Approximate values: calculated results with some random noise added.

Q: What is the approximate HSE charge-state transition level (+7/+5) referenced to the VBM for a lanthanum–sulfur defect pair (La_Hf–S_O) in baddeleyite-type HfO2 (remark: the host may rearrange around La_Hf–S_O(+7); La_Hf–S_O(+7) may not be converged; La_Hf–S_O(+5) may not be converged; the host may rearrange around La_Hf–S_O(+5); a level of La_Hf–S_O may be missing)? A: about -0.1 eV.
The approximate r²SCAN prediction for the charge-state transition level (-1/-3) referenced to the VBM of a carbon–hydrogen defect pair (C_O–H_i) in ferroelectric orthorhombic HfO2 is about 3.6 eV.
For a system consisting of interstitial N next to interstitial N in 4H-SiC (P63mc) (remark: the host may rearrange around N_i–N_i(+2)), the approximate r²SCAN charge-state transition level (+2/0) referenced to the VBM is 1.31 eV.
The approximate r²SCAN result for the charge-state transition level (0/-1) referenced to the VBM of substitutional silicon on the hafnium site (Si_Hf) in HfZrO4 (No. 7, an ordered alloy) is 4.1 eV.
The approximate r²SCAN number for the charge-state transition level (+7/+5) referenced to the VBM of a carbon–nitrogen defect pair (C_O–N_O) in HfZrO4 (No. 7, an ordered alloy) (remark: the host may rearrange around C_O–N_O(+7); C_O–N_O(+7) may not be converged; C_O–N_O(+5) may not be converged; a level of C_O–N_O may be missing) is -0.37 eV.
